ML-r²SCAN predicts that Co3 Ge1 Sc2 in #194 has a bulk over shear modulus of 2.0.
ML-r²SCAN predicts that Ag2 C1 Rh1 in #139 has a bulk over shear modulus of 3.5.
ML-r²SCAN predicts that Hf3 Mo2 Zn2 in #12 has a bulk over shear modulus of 2.4.
ML-r²SCAN gives Al3 Cu1 In3 Ir2 in #189 a bulk over shear modulus of 2.3.
ML-r²SCAN gives Rb2Na2TeO5 in P42/mnm a bulk over shear modulus of 2.0.
ML-r²SCAN predicts that Ba4 Mg1 O12 Ta3 in #229 has a bulk over shear modulus of 1.7.
ML-r²SCAN+rVV10 predicts that Ge2 Na1 Se4 in #8 has a bulk over shear modulus of 2.1.
ML-r²SCAN+U predicts that Ge1 Mn1 O12 Se3 in #161 has a bulk over shear modulus of 2.0.
ML-r²SCAN+U predicts that Fe1 Mn1 O12 Ta4 in #81 has a bulk over shear modulus of 2.4.
ML-r²SCAN+rVV10 predicts that La3As2N in Immm has a bulk over shear modulus of 1.8.
ML-r²SCAN predicts that La3Ni2RhP3 in P-62m has a bulk over shear modulus of 2.8.
ML-r²SCAN+U gives MnV2TeO8 in Cmmm a bulk over shear modulus of 2.0.
ML-r²SCAN gives Fe1 Ir6 Te1 in #123 a bulk over shear modulus of 2.0.
ML-r²SCAN+rVV10 gives O8 S2 Sn1 in #12 a bulk over shear modulus of 1.9.
ML-r²SCAN predicts that Cr1 Ga2 Te2 W3 in #156 has a bulk over shear modulus of 1.9.
ML-r²SCAN predicts that Al3 Ba1 Pt2 in #63 has a bulk over shear modulus of 2.0.
ML-r²SCAN predicts that Ir3 Sc4 Zn1 in #123 has a bulk over shear modulus of 2.2.
ML-r²SCAN+rVV10 gives Bi1 Mo2 Nb4 S4 Se10 Ti1 in #160 a bulk over shear modulus of 1.6.
ML-r²SCAN+rVV10 predicts that Y3S2 in I4/mmm has a bulk over shear modulus of 1.7.
ML-r²SCAN predicts that Ga1 La8 Zn2 in #12 has a bulk over shear modulus of 2.6.
ML-r²SCAN predicts that Al1 As2 B1 H1 O9 Rb1 in #14 has a bulk over shear modulus of 1.6.
ML-r²SCAN predicts that Ga2 Si1 Y5 in #140 has a bulk over shear modulus of 1.7.
ML-r²SCAN predicts that Tm3Rh6Si2 in Im-3m has a bulk over shear modulus of 2.2.
ML-r²SCAN+U gives F12 Fe2 Ni5 in #12 a bulk over shear modulus of 3.2.